Crystal	Symmetry	Theory	Estimated electronic band gap [eV]
Ca2SnGeO6	R3	ML-HSE06 hybrid DFT	4.65